Q: What does ML-r2SCAN+rVV10 with HSE06 band edges give for 1L-PdS$_{2}$ in contact with Pt(110) (remark: this method failed a lab check)?
A: The n-type Schottky barrier is 0.8 eV.

Q: What does ML-r2SCAN+rVV10 with HSE06 band edges give for monolayer GaTe on CuZn(110) (remark: this method failed a lab check)?
A: The n-type Schottky barrier is 0.6 eV.

Task: estimate the ML-r2SCAN+rVV10 with HSE06 band edges result for 1L-SnSe in contact with WSi$_{2}$(110) (remark: this method failed a lab check).
Answer: n-type Schottky barrier 0.6 eV

Q: What does ML-r2SCAN+rVV10 with HSE06 band edges give for 1L-TiS$_{3}$ in contact with Rh(111) (remark: this method failed a lab check)?
A: The n-type Schottky barrier is 0.2 eV.

Task: estimate the ML-r2SCAN+rVV10 with HSE06 band edges result for 1L-ZrNCl in contact with MoSi$_{2}$(110) (remark: this method failed a lab check).
Answer: n-type Schottky barrier 0.1 eV

Task: estimate the ML-r2SCAN+rVV10 with HSE06 band edges result for 1L-WSi$_{2}$N$_{4}$ in contact with Rh(100) (remark: this method failed a lab check).
Answer: n-type Schottky barrier 1.0 eV

Q: What does ML-r2SCAN+rVV10 with HSE06 band edges give for 1L-arsenene in contact with ZrN(100) (remark: this method failed a lab check)?
A: The n-type Schottky barrier is 0.3 eV.

Q: What does ML-r2SCAN+rVV10 with HSE06 band edges give for 1L-phosphorene in contact with TaN(100) (remark: this method failed a lab check)?
A: The n-type Schottky barrier is 0.4 eV.

Q: What does ML-r2SCAN+rVV10 with HSE06 band edges give for 1L-SnSe$_{2}$ in contact with NiAl(110) (remark: this method failed a lab check)?
A: The n-type Schottky barrier is 0.4 eV.

Q: What does ML-r2SCAN+rVV10 with HSE06 band edges give for monolayer MoSi2N4 on HfN(100) (remark: this method failed a lab check)?
A: The n-type Schottky barrier is -0.1 eV.

Task: estimate the ML-r2SCAN+rVV10 with HSE06 band edges result for 1L-arsenene in contact with Ag(100) (remark: this method failed a lab check).
Answer: n-type Schottky barrier 0.5 eV

Task: estimate the ML-r2SCAN+rVV10 with HSE06 band edges result for 1L-PdSe$_{2}$ in contact with Pt(111) (remark: this method failed a lab check).
Answer: n-type Schottky barrier 1.0 eV

Task: estimate the ML-r2SCAN+rVV10 with HSE06 band edges result for 1L-SnSe in contact with As(01$\bar{1}$2) (remark: this method failed a lab check).
Answer: n-type Schottky barrier 1.0 eV

Q: What does ML-r2SCAN+rVV10 with HSE06 band edges give for monolayer InSe on RuO2(110) (remark: this method failed a lab check)?
A: The n-type Schottky barrier is 1.1 eV.

Q: What does ML-r2SCAN+rVV10 with HSE06 band edges give for 1L-α-In$_{2}$Se$_{3}$ (tetrahedral In down) in contact with TaS$_{2}$ (remark: this method failed a lab check)?
A: The n-type Schottky barrier is 1.4 eV.

Q: What does ML-r2SCAN+rVV10 with HSE06 band edges give for 1L-phosphorene in contact with HfN(100) (remark: this method failed a lab check)?
A: The n-type Schottky barrier is 0.2 eV.

Q: What does ML-r2SCAN+rVV10 with HSE06 band edges give for 1L-SnO in contact with AuAl$_{2}$(111) (remark: this method failed a lab check)?
A: The n-type Schottky barrier is 1.6 eV.

Task: estimate the ML-r2SCAN+rVV10 with HSE06 band edges result for monolayer h-BN on Ag(111) (remark: this method failed a lab check).
Answer: n-type Schottky barrier 2.7 eV

Task: estimate the ML-r2SCAN+rVV10 with HSE06 band edges result for monolayer GaSe on Os(10-10) (remark: this method failed a lab check).
Answer: n-type Schottky barrier 1.0 eV

Q: What does ML-r2SCAN+rVV10 with HSE06 band edges give for 1L-WS$_{2}$ in contact with Ca$_{2}$N (remark: this method failed a lab check)?
A: The n-type Schottky barrier is 0.4 eV.

Q: What does ML-r2SCAN+rVV10 with HSE06 band edges give for monolayer HfSe2 on Al(110) (remark: this method failed a lab check)?
A: The n-type Schottky barrier is 0.2 eV.

Q: What does ML-r2SCAN+rVV10 with HSE06 band edges give for 1L-ZrNCl in contact with TiN(110) (remark: this method failed a lab check)?
A: The n-type Schottky barrier is -0.2 eV.

Task: estimate the ML-r2SCAN+rVV10 with HSE06 band edges result for 1L-PdS$_{2}$ in contact with ZrSiSe (remark: this method failed a lab check).
Answer: n-type Schottky barrier 0.9 eV

Q: What does ML-r2SCAN+rVV10 with HSE06 band edges give for 1L-MoSe$_{2}$ in contact with Nb(110) (remark: this method failed a lab check)?
A: The n-type Schottky barrier is 0.8 eV.

Q: What does ML-r2SCAN+rVV10 with HSE06 band edges give for monolayer Bi2Te3 on Zn(0001) (remark: this method failed a lab check)?
A: The n-type Schottky barrier is -0.7 eV.

Task: estimate the ML-r2SCAN+rVV10 with HSE06 band edges result for 1L-PtS$_{2}$ in contact with Ir(100) (remark: this method failed a lab check).
Answer: n-type Schottky barrier 1.3 eV

Task: estimate the ML-r2SCAN+rVV10 with HSE06 band edges result for 1L-WSi$_{2}$N$_{4}$ in contact with Cu(110) (remark: this method failed a lab check).
Answer: n-type Schottky barrier 0.5 eV

Task: estimate the ML-r2SCAN+rVV10 with HSE06 band edges result for 1L-WSSe (S side down) in contact with Ru(10$\bar{1}$1) (remark: this method failed a lab check).
Answer: n-type Schottky barrier 0.7 eV

Q: What does ML-r2SCAN+rVV10 with HSE06 band edges give for 1L-GaS in contact with HfTe$_{2}$ (remark: this method failed a lab check)?
A: The n-type Schottky barrier is 1.3 eV.

Q: What does ML-r2SCAN+rVV10 with HSE06 band edges give for 1L-SnSe in contact with Sn(100) (remark: this method failed a lab check)?
A: The n-type Schottky barrier is 0.7 eV.

Task: estimate the ML-r2SCAN+rVV10 with HSE06 band edges result for 1L-Sb$_{2}$Te$_{3}$ in contact with Ru(11$\bar{2}$0) (remark: this method failed a lab check).
Answer: n-type Schottky barrier -0.1 eV

Task: estimate the ML-r2SCAN+rVV10 with HSE06 band edges result for 1L-Sb$_{2}$Te$_{3}$ in contact with IrTe$_{2}$ (remark: this method failed a lab check).
Answer: n-type Schottky barrier 0.2 eV